Within ML-r2SCAN+U, TlMn₂K₃B₂As₂O₁₂ [P1, #1] is found to have a bulk modulus of 43.6 GPa.

Within ML-r2SCAN+rVV10, ZrAs₃ (zirconium arsenide) [Amm2, #38] (remark: without LO-TO splitting) is found to have a top optical phonon of 258 cm-1.

polonium dioxide (PoO₂) [Fm-3m, #225] was studied in ML-HSE06 with spin-orbit coupling where it matters, averaged at 300 K, over all directions, where its mean hole mass in HSE06 equals 1.10 mₑ.

the Y-Pd-Pt compound Y₂Pd₅Pt₅ [Pma2, #28] was studied in ML-r2SCAN, where its energy of formation equals -0.69 eV/atom.

Within ML-r2SCAN, neutral V_Si in Si₄Al₁₁ [P-1, #2] (Si-rich chemical potentials) is found to have a defect formation energy of 0.89 eV.

Cl_O in scandium oxide (Sc₂O₃) [Ia-3, #206] was studied in ML-r2SCAN with HSE06 band edges (remark: further charges may be stable), where its transition level above valence band (+1/0) equals 4.96 eV.

Within ML-r2SCAN, the (10-10) face of Ba₃Er₄O₉ (barium erbium oxide) [R32, #155] (remark: 4f levels left out) is found to have an ionization energy of 4.21 eV.

ZnPd₃O₇ (zinc palladium oxide) [P6₃, #173] was studied in ML-r2SCAN, where its energy of formation equals -0.69 eV/atom.

the BaTiO₃–YInO₃ heterointerface, coherently strained to (001)-oriented KNb₀.₅Sb₀.₅O₃ was studied in an ML model of a dielectric-dependent hybrid with spin–orbit coupling (remark: this method failed a lab check), where its electron barrier from the first layer into the second equals 1.46 eV.

NbNi3 on c-BN(001) was studied in ML-r2SCAN with HSE06 band edges (remark: this method failed a lab check), where its electron barrier equals 3.50 eV.

Within ML-DD-RSH-CAM, N_Si in silicon carbide (SiC) [P6₃mc, #186] (remark: further charges may be stable) is found to have a transition level above valence band (+1/0) of 1.60 eV.

The (011) surface of W2MoC3 [Pnma] was studied in an ML model of the study of adsorption in HSE06 (starting from r2SCAN's structures), where its adsorption energy of H by HSE06 equals -1.05 eV.

A neutral Rh vacancy in La2Rh6B [Fm-3m] (Rh-rich) was studied in ML-r2SCAN, where its defect formation energy equals 1.08 eV.

the Hg₀.₅Cd₀.₅S₀.₈₁₂₅Te₀.₁₈₇₅–In₀.₆₂₅Al₀.₃₇₅P₀.₆₈₇₅Sb₀.₃₁₂₅ heterointerface, coherently strained to (001)-oriented InP was studied in ML-HSE06 with spin–orbit coupling (remark: this method failed a lab check), where its hole barrier from the first layer into the second equals -0.54 eV.

Within ML-r2SCAN+rVV10, 2L-TaTe₂Cl₂ (remark: this method failed a lab check) is found to have a work of separation of 0.250 J/m².

Within ML-r2SCAN, amorphous Ni₀.₆₇Ta₀.₂₃B₀.₁ (remark: a learned potential made the glass) is found to have a formation energy of -0.16 eV/atom.